Surrogate-model predictions

Cd(0001) on MoB(112) (α-MoB structure) by estimated r2SCAN+rVV10 (remark: this method has passed no lab check, and failed one on pairs that react) → reversible work per unit area to separate the interface into two free surfaces 1.86 J m-2
Pmmn Cu3Sn(001) on I-42d MgSiAs2(110) by estimated r2SCAN+rVV10 (remark: this method failed a lab check: work of separation) → work per unit area to separate the interface into two free surfaces 1.15 J m-2
Hf2Ge(211) [I4/mcm] covered by CoGe2(201) [Cmce] by estimated r2SCAN+rVV10 → work per unit area to separate the interface into two free surfaces 3.04 J m-2
I4/mmm Ba2ZnN2(001) on P21/c NdS2(010) by estimated r2SCAN+rVV10 → work per unit area to separate the interface into two free surfaces 1.11 J m-2
CuCl(110) [F-43m] covered by LiBr(110) [Fm-3m] by estimated r2SCAN+rVV10 → work per unit area to separate the interface into two free surfaces 0.46 J m-2
TiSi(210) [Pnma] covered by AuZn(100) [Pm-3m] by estimated r2SCAN+rVV10 → work per unit area to separate the interface into two free surfaces 2.24 J m-2
Fe2B(211) [I4/mcm] covered by Fe3Al2Si4(021) [Cmcm] by estimated r2SCAN+rVV10 → work per unit area to separate the interface into two free surfaces 3.99 J m-2
I4/m Ga2Te5(121) on F-43m ZnS(110) by estimated r2SCAN+rVV10 → work per unit area to separate the interface into two free surfaces 0.48 J m-2
Au(001) on Zr-ended SrZrO3(010) (orthorhombic perovskite structure) by estimated r2SCAN+rVV10 (remark: this method failed a lab check: a work of adhesion's change between two substrates) → reversible work per unit area to separate the interface into two free surfaces 1 J m-2
VN(100) [Fm-3m] covered by SrHg(111) [Pm-3m] by estimated r2SCAN+rVV10 → work per unit area to separate the interface into two free surfaces 1.08 J m-2
Ca2SnO4(010) [Pbam] covered by Zr(10-11) [P63/mmc] by estimated r2SCAN+rVV10 (remark: this method failed a lab check: work of separation) → work per unit area to separate the interface into two free surfaces 5.03 J m-2
Ni3Sn4(100) [C2/m] covered by IrO2(101) [P42/mnm] by estimated r2SCAN+rVV10 → work per unit area to separate the interface into two free surfaces 2.36 J m-2
Pm-3n Cr3Si(100) on Fm-3m Al(100) by estimated r2SCAN+rVV10 → work per unit area to separate the interface into two free surfaces 3.54 J m-2
TaN(10-11) [P-62m] covered by LuRh2(110) [Fd-3m] by estimated r2SCAN+rVV10 → work per unit area to separate the interface into two free surfaces 3.56 J m-2
Co(110) [Fm-3m] covered by YGe(001) [Cmcm] by estimated r2SCAN+rVV10 → work per unit area to separate the interface into two free surfaces 2.63 J m-2
Lu(0001) [P63/mmc] covered by SrNb4O6(001) [P4/mmm] by estimated r2SCAN+rVV10 → work per unit area to separate the interface into two free surfaces 2.47 J m-2
CuFeO2(01-12) [R-3m] covered by RbHoS2(10-14) [R-3m] by estimated r2SCAN+rVV10 → work per unit area to separate the interface into two free surfaces 0.69 J m-2
CeO2(111) [Fm-3m] covered by Nb2Se3(10-1) [P21/m] by estimated r2SCAN+rVV10 (remark: this method failed a lab check: work of separation) → work per unit area to separate the interface into two free surfaces 0.64 J m-2
CoGa3(001) [P42/mnm] covered by TiAl(001) [P4/mmm] by estimated r2SCAN+rVV10 → work per unit area to separate the interface into two free surfaces 4.66 J m-2
LuTaO4(010) [P2/c] covered by Li(111) [Im-3m] by estimated r2SCAN+rVV10 (remark: this method failed a lab check: work of separation) → work per unit area to separate the interface into two free surfaces 0.97 J m-2
Pnma Fe3C(110) on P4/mmm NbRu(110) by estimated r2SCAN+rVV10 → work per unit area to separate the interface into two free surfaces 4.36 J m-2
Pb(111) [Fm-3m] covered by Cu(100) [Fm-3m] by estimated r2SCAN+rVV10 → work per unit area to separate the interface into two free surfaces 1.98 J m-2
CdTe(110) [F-43m] covered by Na2HgO2(110) [I4/mmm] by estimated r2SCAN+rVV10 → work per unit area to separate the interface into two free surfaces 0.33 J m-2
Pb(111)–InTaO4(010) interface by estimated r2SCAN+rVV10 (remark: this method failed a lab check: a work of adhesion's change between two substrates) → reversible work per unit area to separate the interface into two free surfaces 0.67 J m-2
Pnma BaBr2(101) on P-3m1 Pr2O2S(01-11) by estimated r2SCAN+rVV10 → work per unit area to separate the interface into two free surfaces 0.45 J m-2
Fm-3m CoSi2(110) on I41/amd Mg2NF(001) by estimated r2SCAN+rVV10 (remark: this method failed a lab check: work of separation) → work per unit area to separate the interface into two free surfaces 1.25 J m-2
Ti5Se4(100) [I4/m] covered by PdAs2(110) [Pa-3] by estimated r2SCAN+rVV10 → work per unit area to separate the interface into two free surfaces 1.09 J m-2
Ca(111)–NaF(110) interface by estimated r2SCAN+rVV10 (remark: this method failed a lab check: a work of adhesion's change between two substrates) → reversible work per unit area to separate the interface into two free surfaces 0.73 J m-2
PtCoO2(01-12) [R-3m] covered by W2C(101) [Pbcn] by estimated r2SCAN+rVV10 → work per unit area to separate the interface into two free surfaces 3.3 J m-2
MgO(100) [Fm-3m] covered by LaSF(101) [P4/nmm] by estimated r2SCAN+rVV10 → work per unit area to separate the interface into two free surfaces 0.5 J m-2
BN(110) [F-43m] covered by Hf5Te4(110) [I4/m] by estimated r2SCAN+rVV10 (remark: this method failed a lab check: work of separation) → work per unit area to separate the interface into two free surfaces 1.03 J m-2
MgO2H2(0001) [P-3m1] covered by CaO2(001) [I4/mmm] by estimated r2SCAN+rVV10 → work per unit area to separate the interface into two free surfaces 0.41 J m-2